Machine-learning estimates for possibly hypothetical materials.

[ML-r2SCAN meta-GGA] amorphous SiO2/HfO2 with a mixed-oxide dipole layer (75% Be, 25% Ge) (remark: a learned potential made the glass; this method failed a lab check; the HfO2 is largely crystalline): threshold shift = 0.13 V
[ML-r2SCAN+rVV10 with HSE06 band edges] tetragonal GeO2(110) deposited on rhombohedral SbI3(0001): valence offset (film less substrate) = -3.1 eV
[ML-r2SCAN+rVV10] 91SiO2-9ZnO glass (mol%) (remark: a learned potential made the glass): Young's modulus = 64 GPa
[ML-HSE06 hybrid DFT] C10H12N2O2 (#2): estimated band gap = 3.8 eV
[ML-r2SCAN+rVV10] Cs2In4Br3F5(10-11) surface (#166): ionization potential = 5.3 eV
[ML-r2SCAN meta-GGA] BaCa7N4 (P21/m), (011) surface: work function = 2.6 eV
[ML-r2SCAN meta-GGA] CoNi2OsIr2Pt4 (#99): bulk modulus = 278 GPa
[ML-r2SCAN meta-GGA] ScAu3S3 (#148): mean electron mass = 0.5 electron masses
[ML-r2SCAN meta-GGA] TaGa2Mo3N2 (P4132), (100) surface: surface energy = 1.7 J/m²
[ML-r2SCAN+rVV10] Pm-3m Ni3Ge(110) on Pnma Ca3AsN(110) (remark: this method failed a lab check): work of separation = 2.3 J/m²
[an ML model of the study of a defect (r2SCAN+rVV10, against HSE06's band edges)] Cu2In2Te3S (#5), Ni(i) (remark: further charges may be stable): defect's formation energy in mid-gap, under the growth that favours it = 1.6 eV
[ML-r2SCAN+rVV10] Si0.85Al0.15O1.023N0.601 glass (remark: a learned potential made the glass): density = 2.7 g/cm³
[ML-r2SCAN with HSE06's shift] 46.6Bi2O3-27.1GeO2-22.6WO3-3.8In2O3 glass (mol%) (remark: a learned potential made the glass; this method failed a lab check): estimated Tauc gap = 3.6 eV
[ML-HSE06 + SOC] In0.3125Al0.6875P/In0.625Ga0.375P heterojunction grown on In0.125Al0.8125Ga0.0625As0.0625P0.9375(001) (remark: this method failed a lab check): hole barrier from the first layer into the second = -0.5 eV
[an ML model of a dielectric-dependent hybrid + SOC] Sr0.5Pb0.5TiO3/NaTa0.5Sb0.5O3 heterojunction grown on Ba0.5Ca0.5TiO3(001) (remark: this method failed a lab check): hole barrier from the first layer into the second = 1.7 eV
[ML-DD-RSH-CAM] CdIn4Sb4Se (R3m), Sb vacancy (remark: further charges may be stable): transition level above valence band (+1/0) = 0.3 eV
[ML-r2SCAN on a learned potential's paths] MnSr (#63), Sr diffusing interstitially, path: the easiest: migration barrier = 0.1 eV
[ML-HSE06 hybrid DFT] Mg2ZnF6 (#107): estimated band gap = 7.6 eV
[ML-r2SCAN meta-GGA] Ba6Ag2S (#146): energy of formation = -0.6 eV per atom
[ML-r2SCAN+rVV10] Cs2Rb3Na2Tl8V5O20 (#5): mean electron mass = 2.1 electron masses
[an ML model of the study of adsorption in HSE06+D4 (starting from r2SCAN's structures)] Hf5Fe8Sb7Pd3(100) surface (#11): adsorption energy of O by HSE06+D4 = -1.3 eV
[ML-r2SCAN meta-GGA] Al6Ag3PdF25 (P1): hole mass = 20 m_e
[ML-r2SCAN+rVV10 with HSE06 band edges] face-centered cubic Pd(111)/rhombohedral TlSbTe2(01-12) Schottky contact, lattice match 2 (remark: this method failed a lab check): electron barrier = 0.1 eV
[ML-r2SCAN meta-GGA] Al2O3 with a crystalline W3Ta overlayer, interfacial oxygen 2 nm⁻² (remark: a learned potential made the glass): unrelaxed work of separation = 2.3 J/m²
[ML-r2SCAN meta-GGA] Be4As2Te(105) surface (#119), from the bulk band edges: ionization potential = 4.9 eV
[ML-r2SCAN meta-GGA] LaHfSc2 (#166): energy of formation = 0.1 eV per atom
[ML-r2SCAN, quasi-harmonic to first order] FeCoAu2 (#4): mean linear thermal expansion at 300 K by r2SCAN = 16 10⁻⁶/K
[ML-r2SCAN meta-GGA] La3Sc11Mn2Al10 (#119): plasma frequency = 1.6 eV
[ML-r2SCAN meta-GGA] Hf2O(NO4)2(001) surface (#12), from the bulk band edges: ionization potential = 8.6 eV
[ML-r2SCAN+rVV10] Pnma ThS2(001) on Fm-3m ThO2(111) (remark: this method failed a lab check): work of separation = 1.0 J/m²
[ML-r2SCAN+rVV10] C10H10NiF6N4VS (P21212): hole mass = 17 m_e
[ML-r2SCAN meta-GGA] Zr9Zn3Si12Mo6N8 (#14): bulk modulus = 199 GPa